Output of a DFT surrogate for known or invented materials.

Y3RhAu in P21/c
functional: ML-r2SCAN
estimated band gap: 0.00 eV

MnAl3 in P4/mmm
functional: ML-r2SCAN
estimated band gap: 0.00 eV

Sc2Tc3Ge in P63/mmc
functional: ML-r2SCAN
estimated band gap: 0.00 eV

VTe2MoIBr2 in P2
functional: ML-r²SCAN+D4
estimated band gap: 0.62 eV